Surrogate-model predictions

## ZnAs(010)/YScO<sub>3</sub>(001) interface
ML-predicted r²SCAN+rVV10 results
separation work: 1.1 J/m²

## R-3m Sb2Te2Se(0001) on Pna21 ZnCl2(100)
ML-predicted r²SCAN+rVV10 results
separation work: 0.3 J/m²

## I4/m Ti5Se4(100) on Fm-3m Ac(111)
ML-predicted r²SCAN+rVV10 results
separation work: 1.3 J/m²

## P21/c MoO2(10-1) on Im-3m V(110)
ML-predicted r²SCAN+rVV10 results
separation work: 4.6 J/m²

## Pb(001) on Ta2O5(100) (B-type pentoxide structure)
ML-predicted r²SCAN+rVV10 results
remark: this method failed a lab check: a work of adhesion's change between two substrates
ideal work of separation (W<sub>sep</sub>): 0.4 J/m²

## Cmcm HfGe2(010) on Fm-3m TaC(100)
ML-predicted r²SCAN+rVV10 results
separation work: 2.1 J/m²

## AuI(001)/Ba<sub>3</sub>TiS<sub>5</sub>(001) interface
ML-predicted r²SCAN+rVV10 results
separation work: 0.4 J/m²

## P63/mmc Ho(10-10) on Fm-3m RbF(100)
ML-predicted r²SCAN+rVV10 results
remark: this method failed a lab check: work of separation
separation work: 0.6 J/m²

## Ag(111) on LiF(001) (rock salt structure)
ML-predicted r²SCAN+rVV10 results
remark: this method failed a lab check: a work of adhesion's change between two substrates
ideal work of separation (W<sub>sep</sub>): 0.4 J/m²

## Zr<sub>5</sub>Si<sub>3</sub>(10-11)/Ba<sub>3</sub>V<sub>2</sub>O<sub>8</sub>(01-12) interface
ML-predicted r²SCAN+rVV10 results
remark: this method failed a lab check: work of separation
separation work: 1.4 J/m²

## NiSi<sub>2</sub>(110)/TiAl<sub>3</sub>(112) interface
ML-predicted r²SCAN+rVV10 results
separation work: 2.6 J/m²

## HfSi(001)/VH<sub>2</sub>(111) interface
ML-predicted r²SCAN+rVV10 results
separation work: 2.3 J/m²

## LiPd(0001)/LaSn<sub>3</sub>(110) interface
ML-predicted r²SCAN+rVV10 results
separation work: 2.2 J/m²

## Ca<sub>2</sub>SnO<sub>4</sub>(010)/TiNiSn(110) interface
ML-predicted r²SCAN+rVV10 results
separation work: 2.6 J/m²

## Pnma NiSi(011) on P63/mmc NiSb(10-10)
ML-predicted r²SCAN+rVV10 results
separation work: 2.4 J/m²

## CuAlS<sub>2</sub>(110)/c-BN(100) interface
ML-predicted r²SCAN+rVV10 results
separation work: 1.5 J/m²